Surrogate-model predictions for real and hypothetical materials (not calculations):

Crystal & Space group & Case & Theory & Remark & Result \\
\hline
CoIn7Ti4Y2 & Cmmm & - & ML-r2SCAN & - & plasma frequency 2.12 eV \\
Cu3Nb7O19 & Cm & - & ML-r²SCAN+U & - & effective mass of electrons 2.07 m₀ \\
K4Cd2PbRh & Amm2 & - & ML-r2SCAN & - & E_form -0.08 eV atom⁻¹ \\
Hf4N & Pca2_1 & - & ML-r2SCAN & - & mean linear CTE at 300 K 6.3 ppm/K \\
MgCdO2 & R-3m & (01-12) surface & ML-r2SCAN & - & ionization potential 6.04 eV \\
Na2Ta2P6O21 & P6_3/m & - & ML-r2SCAN & - & effective mass of electrons 2.38 m₀ \\
Nd2Mo2O7 & I41/a & - & ML-r²SCAN+U & - & hole effective mass m_h* 1.93 m₀ \\
4H-SiC–amorphous SiO0.44N1.04 interface & - & - & ML-r²SCAN with hybrid band edges & a learned potential made the glass; this method failed a lab check & conduction band offset (CBO, barrier for electrons) 1.95 eV \\